Within ML-DFT (r2SCAN), the (110) K2La(SbO3)5·2H2O surface in Fdd2 is found to have a VBM depth below vacuum of 6.11 eV.
Within ML-r²SCAN+rVV10, the Mo(110)/1L-SnSe2 junction is found to have an unrelaxed work of adhesion of 6.36 J/m2.
the (110) Ac2GeO5 surface in P21/c was studied in ML-r²SCAN+rVV10, where its VBM depth below vacuum equals 5.74 eV.
Hf4Ta10Co7Ge6 in P21/m was studied in ML-DFT (r2SCAN), where its B0 equals 200 GPa.
Within ML-r²SCAN+U, CoTe2O5 in Pnma is found to have a predicted Eg of 2.92 eV.
the cubic ScSe(100)/cubic ZrO2(111) interface was studied in ML-r²SCAN+rVV10 (remark: this method failed a lab check), where its ideal work of separation (W_sep) equals 0.94 J/m2.
Within ML-HSE06 + spin-orbit coupling, the GaAs–HgxMg1−xS (x = 0.0625) heterointerface on GaAs(001) (remark: this method failed a lab check) is found to have a conduction-band offset (Hg0.0625Mg0.9375S minus GaAs) of 0.19 eV.
Within ML-DFT (r2SCAN), TaPd6Ag5 in Cmmm is found to have a formation energy of -0.20 eV per atom.
MgScIn6 in C2/m was studied in ML-DFT (r2SCAN), where its intraband plasma frequency equals 5.70 eV.
Within ML-r²SCAN+rVV10, a neutral vacant S site in Sb2Te2S in R-3m (at the S-rich extreme) is found to have a formation energy of 1.90 eV.
Within ML-r²SCAN+rVV10 with HSE06 band edges, the cubic FeS2(100)/NaCl-type HoN(100) heterojunction (remark: 4f levels left out) is found to have a valence-band offset (FeS2 minus HoN) of -1.54 eV.
AgZnCoF6 in Cc was studied in ML-r²SCAN+U, where its effective mass of electrons equals 24.7 m_0.
Within ML-DFT (r2SCAN), amorphous SiO2/HfO2 with a mixed-oxide dipole layer (75% La, 25% Nb) (remark: a learned potential made the glass; this method failed a lab check; the HfO2 is largely crystalline) is found to have a Vth change of -0.504 V.
the (001) Ba2CdTe3 surface in Pnma was studied in ML-DFT (r2SCAN), where its surface energy γ equals 0.38 J/m2.
the β-Al0.75In0.5Ga0.75O3–β-Al1.25In0.25Ga0.5O3 heterointerface on β-Ga2O3(−201) was studied in an ML model of a dielectric-dependent hybrid + spin-orbit coupling (remark: this method failed a lab check), where its valence-band offset (β-Al0.75In0.5Ga0.75O3 minus β-Al1.25In0.25Ga0.5O3) equals 0.44 eV.
Within ML-DFT (r2SCAN), a film of crystalline GaInN2 on a-Al2O3, interfacial oxygen 2 nm⁻² (remark: a learned potential made the glass; this method failed a lab check) is found to have an effective gate work function φm,eff of 4.71 eV.